Machine-learning estimates, not calculations

Q: What does ML-r2SCAN+rVV10 give for Fd-3m YNi2(110) on P63mc AlN(10-10) (remark: this method failed a lab check: work of separation)?
A: The work of separation W_sep is 2.6 J m⁻².

Task: estimate the ML-r2SCAN+rVV10 result for Ta2N (11-2-1) on ZrS (001).
Answer: work of separation W_sep 1.8 J m⁻²

Task: estimate the ML-r2SCAN+rVV10 result for ErAs (100) on LaH2 (111).
Answer: work of separation W_sep 1.3 J m⁻²

Q: What does ML-r2SCAN+rVV10 give for TiN (100) on rhombohedral LaAlO3 (11-20) (remark: this method failed a lab check: work of separation)?
A: The work of separation W_sep is 1.4 J m⁻².

Q: What does ML-r2SCAN+rVV10 give for BaNb7O9 (001) on cubic C (111) (remark: this method failed a lab check: work of separation)?
A: The work of separation W_sep is 3 J m⁻².

Q: What does ML-r2SCAN+rVV10 give for V2C (010) on NiTe2 (0001)?
A: The work of separation W_sep is 2.3 J m⁻².

Task: estimate the ML-r2SCAN+rVV10 result for ScPt (110) on MgAg (111).
Answer: work of separation W_sep 1.9 J m⁻²

Q: What does ML-r2SCAN+rVV10 give for CsCl (100) on SrHfO3 (010)?
A: The work of separation W_sep is 0.6 J m⁻².

Task: estimate the ML-r2SCAN+rVV10 result for the interface between CuAu (101) and TiAl-terminated antiperovskite-type Ti3AlC (001) (remark: this method has passed no lab check, and failed one on pairs that react).
Answer: work of separation W_sep 3 J m⁻²

Q: What does ML-r2SCAN+rVV10 give for the interface between CuPd (110) and Ti-terminated 211 MAX-type Ti2GaC (0001) (remark: this method has passed no lab check, and failed one on pairs that react)?
A: The work of separation W_sep is 4.7 J m⁻².

Task: estimate the ML-r2SCAN+rVV10 result for WC (11-20) on Ir (110).
Answer: work of separation W_sep 5.8 J m⁻²

Q: What does ML-r2SCAN+rVV10 give for FeB (210) on KMgF3 (100) (remark: this method failed a lab check: work of separation)?
A: The work of separation W_sep is 0.7 J m⁻².